# Machine-learning estimates

| formula | space group | case | theory | remark | result |
|---|---|---|---|---|---|
| a-Ge9As3Te78Se10 | - | - | ML-r2SCAN+D3 | a learned potential made the glass | ΔEf 0.1 eV atom⁻¹ |
| CuBSe2 | I-42d | Cr on Cu's site, in the growth that favours it most | ML-r2SCAN with HSE06 band edges | further charges may be stable | defect formation energy with EF halfway between the VBM and CBM 2.3 eV |